a-Co81Ta7Si7P5 by ML-r2SCAN meta-GGA (remark: a learned potential made the glass; the modulus is about 15% above a fully relaxed glass's) => Young's modulus 167 GPa
Ag4In4(SeO4)(SO4)7 (Cm) by ML-HSE06 hybrid DFT => energy of formation -1.23 eV/atom
trigonal Si3N4 (10-10)/orthorhombic Te2SO7 (010) junction by ML-r²SCAN+rVV10 with HSE06 band edges => valence offset (film less substrate) 2.06 eV
BaGaCu (P-6m2), neutral missing Ba atom, barium-rich environment by ML-r2SCAN meta-GGA => defect formation energy 2.59 eV
In8As7PS32 (P-4) by ML-r2SCAN meta-GGA => bulk modulus 20.2 GPa
Sc4SnB3N2 (P-6m2), (0001) surface by an ML model of the study of adsorption in HSE06 (starting from r²SCAN's structures) => adsorption energy of H by HSE06 -1.26 eV
MnNb8Co7Cu16 (Cmcm) by ML-r2SCAN meta-GGA => plasma frequency 2.24 eV
Mg0.7Ga0.3O1.15/GaN stack by ML-r²SCAN with hybrid band edges (remark: a learned potential made the glass; this method failed a lab check) => electron barrier 0.67 eV
Fm-3m Al(100) on Fm-3m LiCl(100), fit 2 by ML-r²SCAN+rVV10 (remark: this method failed a lab check) => work of separation 0.24 J/m²
(10-17) Ti2BN surface (R3) by ML-r2SCAN meta-GGA => work function 3.76 eV
CrTa5 (P-3m1), (10-12) surface by ML-r²SCAN+rVV10 => work function 4.61 eV
tetragonal TeO2 (101)/orthorhombic SrZnO2 (001) junction by ML-r²SCAN+rVV10 with HSE06 band edges => valence offset (film less substrate) -0.19 eV
crystalline ZrAlC2 on amorphous ZrO2 by ML-r2SCAN meta-GGA (remark: a learned potential made the glass) => unrelaxed work of separation 3.53 J/m²
junction between β-AlIn0.5Ga0.5O3 and β-Al0.75In0.5Ga0.75O3 (substrate: β-Al0.75In0.25GaO3(001)) by an ML model of a dielectric-dependent hybrid + SOC (remark: this method failed a lab check) => hole barrier from the first layer into the second -0.09 eV
ScZr3In4 (P4/mmm) by ML-r2SCAN meta-GGA => estimated band gap 0.00 eV
TlBiP2S7 (P21/c), Si atom occupying a P lattice site by an ML model of the study of a defect (r²SCAN, against HSE06's band edges) (remark: further charges may be stable) => defect's formation energy in mid-gap, under the growth that favours it 0.18 eV
ZnGeTe3 (Pbca) by ML-r2SCAN meta-GGA (remark: without LO-TO splitting) => top optical phonon 241 cm-1
(151) TaTiSi surface (Cmcm) by ML-r²SCAN+rVV10 => work function 4.00 eV
Ca3YV4O12 (Pm) by ML-r2SCAN meta-GGA => phonon-limited resistivity at 300 K 65 μΩ cm
film of TiO2 (101) (P42/mnm) on InSe (0001) (P-6m2) by ML-r²SCAN+rVV10 (remark: this method failed a lab check) => work of separation 0.30 J/m²
C14H13N3 (P-1) by ML-r²SCAN+rVV10 => bulk modulus 12.1 GPa
RbCaLaC4O6 (C2/c) by ML-r2SCAN meta-GGA => hole mass 3.8 m_e
ScPtSb (F-43m), C atom occupying a Sb lattice site by ML-HSE06 hybrid DFT (remark: further charges may be stable) => transition level above valence band (0/-1) 0.00 eV
YCo10Ge2 (C2/m) by ML-r2SCAN meta-GGA => bulk modulus 158 GPa